Estimates for ideal, clean interfaces

β-NaFeO2-structured LiGaO2(100)/AgMg(110) interface by estimated r2SCAN+rVV10 (remark: this method failed a lab check: a work of adhesion's change between two substrates) => W_sep 1.73 J m⁻²
Pbam Ru5Si3(110) on F-43m BP(110) by estimated r2SCAN+rVV10 (remark: this method failed a lab check: work of separation) => W_sep 3 J m⁻²